# Predictions of a model fitted to DFT for possibly hypothetical materials

Calculations on an amorphous SiO₂/HfO₂ gate stack with 75% Pr–25% Y oxide dipole layer with ML-r²SCAN (remark: a learned potential made the glass; this method failed a lab check; the HfO2 is largely crystalline) yield a threshold voltage shift of -0.572 V.

Calculations on Ag(111)/MgAl₂O₄(001) with ML-r2SCAN+rVV10 (remark: this method failed a lab check) yield an interfacial work of separation of 0.63 J/m^2.

Calculations on the (110) surface of ZnCTeO6 (P42nm) with ML-r²SCAN yield a surface formation energy of 0.63 J/m^2.

Calculations on Eu5Cr2Fe3O18 (C2/m) with ML-HSE yield a predicted band gap Eg of 1.79 eV.